{"formula": "cubic Ti7Co2Ge2Mo", "sg": "#225", "case": "(331) surface plane", "xc": "ML-r²SCAN", "ΔE_N* (r2SCAN) [eV]": -3.07}
{"formula": "cubic Pd8H7", "sg": "#225", "case": "(111) surface plane", "xc": "ML-RPBE", "ΔE_OH* (RPBE) [eV]": 0.39}
{"formula": "tetragonal Zr2Ni3PdIn2", "sg": "#115", "case": "(001) surface plane", "xc": "ML-RPBE", "Ead of N using RPBE [eV]": -1.01}
{"formula": "Y2Ir2Co", "sg": "Immm", "case": "(010) surface", "xc": "an ML model of the study of adsorption in HSE06+D4 (starting from r²SCAN+rVV10's structures)", "ΔE_ads of O (HSE06-D4) [eV]": -1.93}
{"formula": "Mn3Hg", "sg": "P-4m2", "case": "(001) surface", "xc": "ML-RPBE", "Ead of H using RPBE [eV]": -0.21}
{"formula": "orthorhombic ThAs", "sg": "#63", "case": "(010) surface plane", "xc": "ML-RPBE", "Ead of H using RPBE [eV]": -0.46}
{"formula": "orthorhombic Ca3Ti3O8", "sg": "#63", "case": "(001) surface plane", "xc": "ML-RPBE", "Ead of H using RPBE [eV]": -0.47}
{"formula": "orthorhombic LaIrSb", "sg": "#62", "case": "(010) surface plane", "xc": "ML-r²SCAN", "energy of adsorption of H2O (r²SCAN meta-GGA) [eV]": -0.85}
{"formula": "monoclinic LiCu2BP2O8(OH)2", "sg": "#15", "case": "(021) surface plane", "xc": "an ML model of the study of adsorption in HSE06+D4 (starting from r²SCAN's structures)", "ΔE_ads of N (HSE06-D4) [eV]": 2.66}
{"formula": "monoclinic Zr2SiScSe2", "sg": "#11", "case": "(001) surface plane", "xc": "an ML model of the study of adsorption in HSE06+D4 (starting from r²SCAN+rVV10's structures)", "ΔE_ads of O (HSE06-D4) [eV]": -0.19}
{"formula": "Ag2In8Sn3", "sg": "C2/m", "case": "(40-1) surface", "xc": "ML-RPBE", "Ead of S using RPBE [eV]": -0.32}
{"formula": "hexagonal Gd2LaFe", "sg": "#194", "case": "(10-10) surface plane", "xc": "ML-RPBE", "ΔE_CO* (RPBE) [eV]": -2.06}